Predictions of a model fitted to DFT for known or invented materials (not calculations)

Crystal	Symmetry	Method	μ_0M_s [T]
tetragonal AlNbMnNi	P4mm	ML-r2SCAN	0.048
orthorhombic SrCsMn₂Bi₂H₂	Pmma	ML-HSE06	0.000
TaFe3Ni12	P4/mmm	ML-r2SCAN	0.829
Ba4AlReO8	P21/c	ML-r2SCAN	0.016